Source of all values: a machine-learned model estimating the named method's output, not calculations or measurements. Some random noise has been added.

The surrogate r²SCAN work of separation for the Ru(0001)/LiF(001) stack with 4.6 atoms/nm² of zirconium between the layers (remark: not checked against measurements) is about 0.7 J m⁻².
The table lists the surrogate r2SCAN+rVV10 relaxed work of adhesion for the interface between RuAl(110) and Sr-terminated SrHfO3(101) containing 5.3 atoms of boron per square nanometre (remark: this method failed a lab check: a work of adhesion's change between two substrates) as about 2.2 J m⁻².
Estimated film-substrate work of separation (including relaxation, with the impurity remaining on the surface where it is more stable) for CuPd(110) on tetragonal zirconia-type HfO2(101) with chlorine at a dose of 1.0e15 cm^-2 trapped beneath the film (remark: not checked against measurements) (surrogate r²SCAN): 0.08 J m⁻².
Density functional theory with surrogate r2SCAN+rVV10 puts the interfacial work of separation for the Pt(001)/WO3(010) boundary decorated with an amount of carbon equivalent to 0.62 ML (remark: this method failed a lab check: a work of adhesion's change between two substrates) at 0.6 J m⁻².
Surrogate r²SCAN predicts the separation energy per unit area (after relaxation, impurity kept on the side that minimizes the energy) for the interface between Cu(111) and rutile-type TiO2(110) containing boron impurities at 1.2e15 cm⁻² (remark: not checked against measurements) to be 0.70 J m⁻².
The table lists the surrogate r²SCAN relaxed work of adhesion for the Nb(110)/Ta-terminated tungsten carbide-type TaN(0001) junction incorporating a sheet density of 1.3e15 manganese atoms per cm² (remark: not checked against measurements) as 4.9 J m⁻².
Density functional theory with surrogate r2SCAN+rVV10 puts the relaxed separation work (lower of the values for leaving the impurity on the film or on the substrate) for Co(0001) in contact with Al-terminated V2AlC(0001) across an interface containing 6.0 nitrogen atoms per square nanometre (remark: this method has passed no lab check, and failed one on pairs that react) at about 3.01 J m⁻².
The surrogate r2SCAN+rVV10 relaxed work of separation for an overlayer of Rh(111) on BeAl2O4(100) with 4.1e14 hydrogen atoms per square centimetre at the buried interface (remark: this method failed a lab check: a work of adhesion's change between two substrates) is 1.57 J m⁻².
At the surrogate r²SCAN level, the work of separation for TiN(001) bonded to rock salt-type TaN(110) with carbon at an areal density of 13.8 nm^-2 in between (remark: not checked against measurements) is 1.3 J m⁻².
The table lists the surrogate r²SCAN separation energy per unit area (after relaxation, impurity kept on the side that minimizes the energy) for the Co(0001)-on-Mo2C(101) interface carrying hydrogen impurities at 1.2e15 cm⁻² (remark: not checked against measurements) as 2.8 J m⁻².
Our surrogate r2SCAN+rVV10 estimate of the work of separation (relaxed separated slabs minus the joined interface, per unit area, with the impurity on its preferred side) for the interface between Nb(110) and GaN(10-10) containing a sheet density of 3.8e14 sulfur atoms per cm² (remark: this method failed its lab check) is 1.2 J m⁻².
Method: surrogate r²SCAN; property: separation energy per unit area (after relaxation, impurity kept on the side that minimizes the energy); structure: a layer of Pb(111) on a substrate of B-terminated ZrB2(0001) with boron at 6.4 atoms per nm² sandwiched between them (remark: not checked against measurements); value: 0.6 J m⁻².
For the relaxed interfacial work of separation for Pt3Sn(111) in contact with O-terminated PdCoO2(0001) across an interface containing aluminum at 9.0 atoms per nm² (remark: this method has passed no lab check, and failed one on pairs that react), the surrogate r2SCAN+rVV10 value is about 4.73 J m⁻².
The surrogate r2SCAN+rVV10 value of the relaxed work of separation for the Sb(0001)/Re-terminated ReB2(0001) interface with 6.0 atoms of boron per square nanometre (remark: this method has passed no lab check, and failed one on pairs that react) is about 1.69 J m⁻².
When corundum-type Al2O3(0001) covered first with 3.8e14 nitrogen atoms per square centimetre and then with In(101) (remark: not checked against measurements) is treated with surrogate r²SCAN, the work of adhesion (energy per area to part the interface into relaxed surfaces, leaving the impurity where the energy is lower) is about 1.2 J m⁻².
We report the surrogate r²SCAN film-substrate work of separation (including relaxation, with the impurity remaining on the surface where it is more stable) for the Cu(001)/NiSi(011) junction incorporating 5.3 fluorine atoms per square nanometre (remark: not checked against measurements) as 0.3 J m⁻².
